Estimates, from a fitted model

For each compound: ML-estimated workfunction [eV]; ML-estimated hardness [HV]
MgBi$_2$O$_4$ | 5.0, 424
FeKAs | 2.2, 270
ZrIn$_{0.0091}$C$_{0.9009}$ | 3.8, 2468
F-43m ZnI | 5.1, 41.9
MgBaS$_2$ | 4.0, 257
CoB2 | 5.1, 1661
HfMgZn4Se7 | 5.2, 233
Cu$_3$PS$_3$ | 5.2, 264
Ga$_6$Yb | 4.0, 325
Pnma CuAsTe$_2$ | 4.9, 179
CuMgSF | 5.4, 260
Bi$_3$Cs$_{10}$AsSe$_2$S$_9$ | 3.6, 78
Ti$_{0.92}$Sb$_{0.1}$S$_2$ | 5.8, 177
Hf$_5$S$_4$ | 3.6, 747
Y10C17 | 3.3, 934
Pm-3m ZrCo$_{0.24}$Ir$_{2.76}$ | 4.7, 727